Surrogate-model predictions

Compound  Theory  Remark  Result
Fm$\bar{3}$m PtIn$_{2}$(110) on top of P$\bar{4}$m2 AlInP$_{2}$(112) [zincblende (110)]  ML-predicted r²SCAN+rVV10  this method failed a lab check: work of separation  work per unit area to separate the interface into two free surfaces 1.2 J/m²
Fm$\bar{3}$m LaS(100) on top of R$\bar{3}$m Ti$_{8}$C$_{5}$(01$\bar{1}$2)  ML-predicted r²SCAN+rVV10  -  work per unit area to separate the interface into two free surfaces 1.6 J/m²
Fm-3m Al(100) on Fm-3m CeO2(111)  ML-predicted r²SCAN+rVV10  this method failed a lab check: work of separation  work per unit area to separate the interface into two free surfaces 1.6 J/m²
P4/nmm ZrSiS(001) on Fm-3m AcH2(110)  ML-predicted r²SCAN+rVV10  -  work per unit area to separate the interface into two free surfaces 1.3 J/m²
P4/mmm TiAl(001) on top of P6/mmm ThNi$_{2}$(0001)  ML-predicted r²SCAN+rVV10  -  work per unit area to separate the interface into two free surfaces 5 J/m²
Fd$\bar{3}$m Pd$_{13}$Te$_{3}$(111) on top of P6$_{3}$/mmc Hf$_{3}$Al$_{3}$C$_{5}$(0001)  ML-predicted r²SCAN+rVV10  -  work per unit area to separate the interface into two free surfaces 3.9 J/m²
Cmcm ZrSi2(021) on P63/mmc Sr(10-10)  ML-predicted r²SCAN+rVV10  -  work per unit area to separate the interface into two free surfaces 1.9 J/m²
R$\bar{3}$m Sb(0001) on top of Fm$\bar{3}$m Pb(111)  ML-predicted r²SCAN+rVV10  -  work per unit area to separate the interface into two free surfaces 0.5 J/m²
Immm K$_{2}$PtS$_{2}$(001) on top of Cmcm Al$_{2}$TiO$_{5}$(011)  ML-predicted r²SCAN+rVV10  -  work per unit area to separate the interface into two free surfaces 0.6 J/m²
Pnma Ca$_{2}$Sn(001) on top of Cmcm BaCu$_{4}$S$_{3}$(010)  ML-predicted r²SCAN+rVV10  -  work per unit area to separate the interface into two free surfaces 1 J/m²
Pm$\bar{3}$m YbIn(110) on top of I4$_{1}$/amd Sn(110)  ML-predicted r²SCAN+rVV10  -  work per unit area to separate the interface into two free surfaces 1.6 J/m²
P4$_{2}$/mnm MoO$_{2}$(001) on top of Cmcm HfSi$_{2}$(010)  ML-predicted r²SCAN+rVV10  -  work per unit area to separate the interface into two free surfaces 2.8 J/m²
C2/m CuAl(10-1) on Pmmn CuTe(001)  ML-predicted r²SCAN+rVV10  -  work per unit area to separate the interface into two free surfaces 0.8 J/m²
R$\bar{3}$m B(01$\bar{1}$2) on top of Fm$\bar{3}$m RbBr(100)  ML-predicted r²SCAN+rVV10  -  work per unit area to separate the interface into two free surfaces 0.6 J/m²
I4/mcm Ba3SiO5(001) on P21 HfZrO4(001) [ferroelectric hafnia (100)]  ML-predicted r²SCAN+rVV10  -  work per unit area to separate the interface into two free surfaces 1.4 J/m²
Ca(111) coating on B-ended ZrB$_{2}$(0001)  ML-predicted r²SCAN+rVV10  this method has passed no lab check, and failed one on pairs that react  reversible work per unit area to separate the interface into two free surfaces 3.9 J/m²
Pnma IrGe(101) on top of Pnma Ca$_{2}$Ge(001)  ML-predicted r²SCAN+rVV10  this method failed a lab check: work of separation  work per unit area to separate the interface into two free surfaces 2.2 J/m²
P4/mbm Nb3B2(111) on P63/mmc PtSb(10-10)  ML-predicted r²SCAN+rVV10  -  work per unit area to separate the interface into two free surfaces 2.7 J/m²
P6/mmm MgB2(10-11) on Pna21 BeSiN2(100)  ML-predicted r²SCAN+rVV10  this method failed a lab check: work of separation  work per unit area to separate the interface into two free surfaces 2.5 J/m²
P3121 BaZnO2(01-12) on Fm-3m NaBr(100)  ML-predicted r²SCAN+rVV10  -  work per unit area to separate the interface into two free surfaces 0.7 J/m²
P2$_{1}$/m HfS$_{3}$(001) on top of Pnma Sr$_{3}$GeO(100)  ML-predicted r²SCAN+rVV10  -  work per unit area to separate the interface into two free surfaces 1.3 J/m²
P6$_{3}$/mmc Ho(0001) on top of R$\bar{3}$m Sr$_{3}$P$_{2}$O$_{8}$(0001)  ML-predicted r²SCAN+rVV10  this method failed a lab check: work of separation  work per unit area to separate the interface into two free surfaces 0.8 J/m²
P4/mmm FePt(101) on top of P4$_{2}$/nmc ZrO$_{2}$(100)  ML-predicted r²SCAN+rVV10  this method failed a lab check: work of separation  work per unit area to separate the interface into two free surfaces 1.1 J/m²
La(001) coating on NiSi(111)  ML-predicted r²SCAN+rVV10  this method has passed no lab check, and failed one on pairs that react  reversible work per unit area to separate the interface into two free surfaces 2.9 J/m²